Approximate values: calculated results with some random noise added.

The approximate hybrid DFT (HSE06) number for the pair binding energy for Fermi level at the host's own trapped hole's level (positive = bound) of a defect pair of a substitutional Mg impurity at the Hf site and a substitutional Sc impurity at the Hf site (Mg(Hf)–Sc(Hf)) in baddeleyite-type hafnia (remark: the host may rearrange around Mg_Hf–Sc_Hf(+2); the host may rearrange around Mg_Hf(+2); the host may rearrange around Sc_Hf(+1)) is 0.53 eV.
According to approximate hybrid DFT (HSE06), the pair binding energy for E_F = E_v + E_g/2 (positive = bound) for a defect pair of interstitial O and interstitial O (O(i)–O(i)) in β-silicon nitride (remark: O_i–O_i can rearrange into a lower defect; the host may rearrange around O_i(-2)) equals about 1.20 eV.
What does approximate hybrid DFT (HSE06) give for the pair binding energy for Be(Al)^0 + Mg(Al)^0 → (Be(Al)–Mg(Al))^0 (positive = bound) of a defect pair of a substitutional Be impurity at the Al site and a substitutional Mg impurity at the Al site (Be(Al)–Mg(Al)) in aluminum nitride (AlN)? -0.25 eV.
In approximate hybrid DFT (HSE06), the pair binding energy for Al(Hf)^0 + Mg(Hf)^- → (Al(Hf)–Mg(Hf))^- (positive = bound) associated with a defect pair of a substitutional Al impurity at the Hf site and a substitutional Mg impurity at the Hf site (Al(Hf)–Mg(Hf)) in ordered Hf0.5Zr0.5O2 (Pc, No. 7, an ordered alloy) (remark: the host may rearrange around Al_Hf–Mg_Hf(-1)) is 1.86 eV.
If you need the pair binding energy for Ta(Hf)^2- + O(i)^2- → (Ta(Hf)–O(i))^4- (positive = bound) for Ta on Hf's site next to interstitial O in HfZrO4 (Pc, an ordered alloy) (remark: the host may rearrange around Ta_Hf–O_i(-4); some electrons of Ta_Hf–O_i(-4) may be the host's own), approximate hybrid DFT (HSE06) gives about 0.55 eV.
Turning to a defect pair of a substitutional Ca impurity at the Al site and an Al vacancy defect (Ca(Al)–Vac(Al)) in sapphire (aluminum oxide) (remark: Ca_Al–v_Al(+3) can rearrange into a lower defect; the host may rearrange around Ca_Al–v_Al(+3); Ca_Al–v_Al can rearrange into a lower defect; v_Al(+2) can rearrange into a lower defect; the host may rearrange around v_Al(+2); v_Al can rearrange into a lower defect), the approximate hybrid DFT (HSE06) pair binding energy for Ca(Al)^+ + Vac(Al)^2+ → (Ca(Al)–Vac(Al))^3+ (positive = bound) amounts to about 0.70 eV.
